Neural-network predictions.

ML-r2SCAN+rVV10 shifted to the HSE06 gap predicts that C12H10CuN8 [P-1] has an α_direct at λ = 589 nm of 0 per μm.
ML-r2SCAN shifted to the HSE06 gap gives Cu2ScAlO4 [P-3m1] an α_direct at λ = 589 nm of 0 per μm.
ML-r2SCAN shifted to the HSE06 gap gives Ca3V2O8 [R-3m] an α_direct at λ = 589 nm of 0 per μm.
ML-r2SCAN shifted to the HSE06 gap predicts that TeP2O6 [P-1] has an α_direct at λ = 589 nm of 0 per μm.